# Predictions of a model fitted to DFT

crystal, symmetry, case, functional, result
monoclinic Bi5In3MnNi2O17, Pc, calculated at 300 K, ML-r2SCAN+U, isotopically pure lattice thermal conductivity 1.77 W/m-K
triclinic VO2 (vanadium dioxide), P-1, calculated at 300 K, ML-r2SCAN+U, isotopically pure lattice thermal conductivity 8.4 W/m-K
Ca2Nb2O7, Cmc21, temperature: 300, ML-r2SCAN meta-GGA, mean κ_lat at 300 K with no phonon–isotope scattering (r2SCAN phonon BTE) 2.53 W/m-K
orthorhombic CdAl2Te4 (cadmium aluminum telluride), Imm2, -, ML-r2SCAN+rVV10, mean κ_lat at 300 K with no phonon–isotope scattering (r2SCAN phonon BTE) 4.1 W/m-K
Ba7MgGa32O56, C2, at 300 K, ML-r2SCAN+U, isotopically pure lattice thermal conductivity 2.07 W/m-K
rhombohedral ClSbTeY2, R3m, calculated at 300 K, ML-r2SCAN+rVV10, isotopically pure lattice thermal conductivity 3.03 W/m-K
triclinic Mo10O6Re2S10ThY, P-1, -, ML-r2SCAN meta-GGA, mean κ_lat at 300 K with no phonon–isotope scattering (r2SCAN phonon BTE) 2.36 W/m-K
orthorhombic Th3MoN6 (thorium molybdenum nitride), Cmc2_1, -, ML-r2SCAN meta-GGA, mean κ_lat at 300 K with no phonon–isotope scattering (r2SCAN phonon BTE) 5.2 W/m-K
triclinic Ag2AsK3LiP17, P1, temperature: 300, ML-r2SCAN meta-GGA, mean κ_lat at 300 K with no phonon–isotope scattering (r2SCAN phonon BTE) 0.33 W/m-K
orthorhombic LaZn3P3 (lanthanum zinc phosphide), Pnma, calculated at 300 K, ML-r2SCAN+rVV10, isotopically pure lattice thermal conductivity 3.20 W/m-K
tetragonal GaZrMoO6 (gallium zirconium molybdenum oxide), P4_2nm, calculated at 300 K, ML-r2SCAN+U, isotopically pure lattice thermal conductivity 5.3 W/m-K
monoclinic SrCa2SnSe4 (strontium calcium tin selenide), P2/m, calculated at 300 K, ML-r2SCAN+rVV10, isotopically pure lattice thermal conductivity 2.31 W/m-K
monoclinic MnGaF5 (manganese gallium fluoride), C2/c, calculated at 300 K, ML-r2SCAN+U, isotopically pure lattice thermal conductivity 2.18 W/m-K
monoclinic GdCrVO6 (gadolinium chromium vanadium oxide), Cc, calculated at 300 K, ML-r2SCAN+U, isotopically pure lattice thermal conductivity 3.9 W/m-K
triclinic GdHfLuMgO6, P-1, calculated at 300 K, ML-r2SCAN meta-GGA, isotopically pure lattice thermal conductivity 2.81 W/m-K
HfCu2Si2AsN7, P213, temperature: 300, ML-r2SCAN meta-GGA, mean κ_lat at 300 K with no phonon–isotope scattering (r2SCAN phonon BTE) 3.7 W/m-K
monoclinic BiSc3Te6 (bismuth scandium telluride), Pm, -, ML-r2SCAN+rVV10, mean κ_lat at 300 K with no phonon–isotope scattering (r2SCAN phonon BTE) 1.61 W/m-K
Li6Mg3P6Cl2O20, C2/c, -, ML-r2SCAN meta-GGA, mean κ_lat at 300 K with no phonon–isotope scattering (r2SCAN phonon BTE) 3.19 W/m-K
Ba3LaGd2In3Se12, P1, -, ML-r2SCAN meta-GGA, mean κ_lat at 300 K with no phonon–isotope scattering (r2SCAN phonon BTE) 0.64 W/m-K
monoclinic K3NaW2O8 (potassium sodium tungsten oxide), C2/c, calculated at 300 K, ML-r2SCAN+U, isotopically pure lattice thermal conductivity 0.66 W/m-K
orthorhombic RbBa2NpS5 (rubidium barium neptunium sulfide), Immm, calculated at 300 K, ML-r2SCAN+rVV10, isotopically pure lattice thermal conductivity 1.12 W/m-K
orthorhombic CaBiAlO4 (calcium bismuth aluminum oxide), Cmcm, calculated at 300 K, ML-r2SCAN meta-GGA, isotopically pure lattice thermal conductivity 6.2 W/m-K
orthorhombic BaP4Te2, Pnma, -, ML-r2SCAN+rVV10, mean κ_lat at 300 K with no phonon–isotope scattering (r2SCAN phonon BTE) 2.28 W/m-K
monoclinic CaPTe3, P2_1/c, temperature: 300, ML-r2SCAN meta-GGA, mean κ_lat at 300 K with no phonon–isotope scattering (r2SCAN phonon BTE) 0.52 W/m-K
orthorhombic CuGaS2 (copper gallium disulfide), Pna2_1, -, ML-r2SCAN+rVV10, mean κ_lat at 300 K with no phonon–isotope scattering (r2SCAN phonon BTE) 11.0 W/m-K
orthorhombic SrCo3O5 (strontium cobalt oxide), Cmcm, calculated at 300 K, ML-r2SCAN+U, isotopically pure lattice thermal conductivity 11.0 W/m-K
Li7N2Br, Cmmm, at 300 K, ML-r2SCAN meta-GGA, isotopically pure lattice thermal conductivity 2.83 W/m-K
rhombohedral AlTa4S8 (aluminum tantalum sulfide), R3m, calculated at 300 K, ML-r2SCAN+rVV10, isotopically pure lattice thermal conductivity 10.4 W/m-K
orthorhombic RbCuThS3 (rubidium copper thorium sulfide), Cmcm, calculated at 300 K, ML-r2SCAN+rVV10, isotopically pure lattice thermal conductivity 2.11 W/m-K
monoclinic Gd2Mg2O2S3, C2/c, calculated at 300 K, ML-r2SCAN meta-GGA, isotopically pure lattice thermal conductivity 3.16 W/m-K
tetragonal BeSnSb2 (beryllium tin antimonide), I-42d, -, ML-r2SCAN meta-GGA, mean κ_lat at 300 K with no phonon–isotope scattering (r2SCAN phonon BTE) 20.9 W/m-K
monoclinic S3SeSi2, C2, temperature: 300, ML-r2SCAN+rVV10, mean κ_lat at 300 K with no phonon–isotope scattering (r2SCAN phonon BTE) 10.9 W/m-K